Approximate values from a learned model for known or invented materials.

When rhombohedral Au7Be4Ge3 in R-3m, no. 166 is calculated with ML-r2SCAN, the B_0 is 114 GPa. We ran ML-r2SCAN on monoclinic Y3O4 in P2/c, no. 13 and found that its B_0 is 135 GPa.